Machine-learning estimates, not calculations

Im-3m Li(100) on an I41/a CaWO4(001) substrate by estimated r2SCAN+rVV10 (remark: this method failed a lab check: work of separation) -> interface separation energy 0.95 J/m²
P63/mmc Zr(0001) on Cmcm InVO4(010) by estimated r2SCAN+rVV10 (remark: this method failed a lab check: work of separation) -> interface separation energy 4.13 J/m²
Pnma Pd3B(001) on a P-4m2 InGaP2(100) [zincblende (110)] substrate by estimated r2SCAN+rVV10 (remark: this method failed a lab check: work of separation) -> interface separation energy 2.08 J/m²
Zn(0001) in contact with ZnTiO3(10−14) by estimated r2SCAN+rVV10 (remark: this method failed a lab check: a work of adhesion's change between two substrates) -> work of interfacial separation per unit area 0.63 J/m²
Imm2 Cu2GeTe3(101) on a P63/mmc BN(0001) substrate by estimated r2SCAN+rVV10 (remark: this method failed a lab check: work of separation) -> interface separation energy 0.26 J/m²
P42/mnm FeGa3(001) on a Fm-3m KF(100) substrate by estimated r2SCAN+rVV10 -> interface separation energy 0.42 J/m²
Fm-3m Al(110) on a P63/mmc MoTe2(0001) substrate by estimated r2SCAN+rVV10 (remark: this method failed a lab check: work of separation) -> interface separation energy 0.45 J/m²
Fm-3m Au(100) on a Pm-3m NdZn(110) substrate by estimated r2SCAN+rVV10 -> interface separation energy 2.91 J/m²
P6/mmm NbB2(0001) on a Pa-3 PdSb2(111) substrate by estimated r2SCAN+rVV10 -> interface separation energy 3.26 J/m²
P-4m2 CdZnTe2(001) [zincblende (100)] on an I4/mmm CaO2(001) substrate by estimated r2SCAN+rVV10 -> interface separation energy 0.38 J/m²
F-43m SiC(110) on a Fdd2 PtF4(110) substrate by estimated r2SCAN+rVV10 -> interface separation energy 2.64 J/m²
C2/m CuAl(11-2) on a P21/m HfS3(001) substrate by estimated r2SCAN+rVV10 (remark: this method failed a lab check: work of separation) -> interface separation energy 0.92 J/m²